Machine-learning estimates, not calculations

{"compound": "m-HfO2", "system": "Be substituting for Hf neighboring Ti substituting for Hf (BeHf–TiHf)", "method": "ML-predicted hybrid DFT (HSE06)", "remark": "shallow levels aren't counted", "(2-/3-) level relative to the valence band maximum [eV]": 4.26}